A fitted model's guesses for possibly hypothetical materials:

Sr2BN2Cl (Pnma), sulfur-for-nitrogen substitution | ML-DD-RSH-CAM (remark: further charges may be stable) | acceptor ionization energy (-/0): 4.1 eV
Ti-Al compound Ti3Al5 (Cmmm) | ML-r2SCAN | E_f: -0.4 eV per atom
NdBO2Te (Cmc21) | ML-HSE06 | ε∞: 4.7
copper gallium carbide (Cu6GaC4) (P3m1), neutral carbon-site vacancy, C-rich chemical potentials | ML-r2SCAN | ΔEf: 1.2 eV